Q: What does ML-r²SCAN with HSE06's shift give for melt-quenched amorphous Si0.48Hf0.43Al0.09O1.955 (remark: a learned potential made the glass; this method failed a lab check)?
A: The estimated Tauc gap is 6.03 eV.

Task: estimate the ML-r²SCAN with HSE06's shift result for amorphous Sb36Te64 (remark: a learned potential made the glass; this method failed a lab check).
Answer: estimated Tauc gap 0.63 eV

Q: What does ML-r²SCAN with HSE06's shift give for melt-quenched amorphous Al0.41Ta0.36Zr0.23O1.975 (remark: a learned potential made the glass; this method failed a lab check)?
A: The estimated Tauc gap is 4.93 eV.

Q: What does ML-r²SCAN with HSE06's shift give for melt-quenched amorphous Al0.38Zr0.36Hf0.26OxNy (N/(N+O) = 0.48) (remark: a learned potential made the glass; this method failed a lab check)?
A: The estimated Tauc gap is 3.40 eV.

Q: What does ML-r²SCAN with HSE06's shift give for melt-quenched amorphous La0.47Te0.4Ga0.09Ti0.04O1.72 (remark: a learned potential made the glass; this method failed a lab check)?
A: The estimated Tauc gap is 3.85 eV.

Task: estimate the ML-r²SCAN with HSE06's shift result for melt-quenched amorphous Si0.88Ca0.12OxNy (N/(N+O) = 0.42) (remark: a learned potential made the glass; this method failed a lab check).
Answer: estimated Tauc gap 5.26 eV

Q: What does ML-r²SCAN with HSE06's shift give for melt-quenched amorphous Al0.87Si0.13O1.565 (remark: a learned potential made the glass; this method failed a lab check)?
A: The estimated Tauc gap is 5.72 eV.

Task: estimate the ML-r²SCAN with HSE06's shift result for amorphous Ge39Se51Te10 (remark: a learned potential made the glass; this method failed a lab check).
Answer: estimated Tauc gap 1.08 eV

Q: What does ML-r²SCAN with HSE06's shift give for amorphous Mo86P14 oxide (remark: a learned potential made the glass; this method failed a lab check)?
A: The estimated Tauc gap is 3.89 eV.

Task: estimate the ML-r²SCAN with HSE06's shift result for melt-quenched amorphous Si0.87Hf0.13O2 (remark: a learned potential made the glass; this method failed a lab check).
Answer: estimated Tauc gap 6.60 eV

Task: estimate the ML-r²SCAN with HSE06's shift result for amorphous Ge21Se76Te3 (remark: a learned potential made the glass; this method failed a lab check).
Answer: estimated Tauc gap 1.66 eV

Q: What does ML-r²SCAN with HSE06's shift give for amorphous Ge53Si41Zr6 oxynitride with 33% N (remark: a learned potential made the glass; this method failed a lab check)?
A: The estimated Tauc gap is 3.96 eV.

Q: What does ML-r²SCAN with HSE06's shift give for melt-quenched amorphous In0.62Ge0.21Si0.17O1.69 (remark: a learned potential made the glass; this method failed a lab check)?
A: The estimated Tauc gap is 2.88 eV.

Task: estimate the ML-r²SCAN with HSE06's shift result for amorphous Si84Al13Zn3 oxide (remark: a learned potential made the glass; this method failed a lab check).
Answer: estimated Tauc gap 6.69 eV

Task: estimate the ML-r²SCAN with HSE06's shift result for melt-quenched amorphous As28Sn7Te65 (remark: a learned potential made the glass; this method failed a lab check).
Answer: estimated Tauc gap 0.51 eV

Task: estimate the ML-r²SCAN with HSE06's shift result for melt-quenched amorphous Si0.74Y0.26OxNy (N/(N+O) = 0.81) (remark: a learned potential made the glass; this method failed a lab check).
Answer: estimated Tauc gap 4.19 eV